Surrogate-model predictions

| crystal | method | remark | result |
|---|---|---|---|
| Ca(001) on Mo2C(111) (ζ-Fe2N structure) | ML-r2SCAN+rVV10 | this method has passed no lab check, and failed one on pairs that react | separation work 2.25 J/m2 |
| Fm-3m Th(100) on P63/mmc Ru(0001) | ML-r2SCAN+rVV10 | - | ideal work of separation (W$_{sep}$) 4.04 J/m2 |
| R-3m RbSmSe$_2$(0001)/Fm-3m SnTe(100) junction | ML-r2SCAN+rVV10 | - | ideal work of separation (W$_{sep}$) 0.29 J/m2 |
| Ce(001)–ε-TaN-type TaN(10−11) interface | ML-r2SCAN+rVV10 | this method has passed no lab check, and failed one on pairs that react | separation work 3.29 J/m2 |
| R-3c Al$_2$O$_3$(01-12)/P2/c ZnWO$_4$(010) junction | ML-r2SCAN+rVV10 | - | ideal work of separation (W$_{sep}$) 1.71 J/m2 |
| Cmcm TiSi$_2$(010)/Pmc2$_1$ ScAlN$_2$(010) [wurtzite (10-10)] junction | ML-r2SCAN+rVV10 | this method failed a lab check: work of separation | ideal work of separation (W$_{sep}$) 2.37 J/m2 |
| Ru(0001) on CaO(110) (rock salt structure) | ML-r2SCAN+rVV10 | this method failed a lab check: a work of adhesion's change between two substrates | separation work 1.62 J/m2 |
| Pd(001)–Ni$_2$B(112) interface | ML-r2SCAN+rVV10 | this method has passed no lab check, and failed one on pairs that react | separation work 3.88 J/m2 |
| Ni(111) on Nb2O5(111) (B-type pentoxide structure) | ML-r2SCAN+rVV10 | this method failed a lab check: a work of adhesion's change between two substrates | separation work 1.26 J/m2 |
| Fm-3m KBr(110) on P-3m1 HfSe2(0001) | ML-r2SCAN+rVV10 | - | ideal work of separation (W$_{sep}$) 0.21 J/m2 |
| P6$_3$/mmc Hf(10-11)/P-42$_1$c Pd$_4$Se(100) junction | ML-r2SCAN+rVV10 | - | ideal work of separation (W$_{sep}$) 4.87 J/m2 |
| R-3c Ni$_3$C(11-23)/Pm-3m TlCl(110) junction | ML-r2SCAN+rVV10 | this method failed a lab check: work of separation | ideal work of separation (W$_{sep}$) 1.11 J/m2 |
| P4/mmm BaNb$_4$O$_6$(100)/Pm-3m HoMg(100) junction | ML-r2SCAN+rVV10 | - | ideal work of separation (W$_{sep}$) 2.89 J/m2 |
| Fm-3m CaSe(100)/F-43m CdTe(100) junction | ML-r2SCAN+rVV10 | - | ideal work of separation (W$_{sep}$) 0.38 J/m2 |
| Fm-3m Cu(110) on P-6m2 TaN(11-20) | ML-r2SCAN+rVV10 | - | ideal work of separation (W$_{sep}$) 3.12 J/m2 |
| P4$_2$/mmc PtS(100)/R-3m GaGeTe(0001) junction | ML-r2SCAN+rVV10 | - | ideal work of separation (W$_{sep}$) 0.7 J/m2 |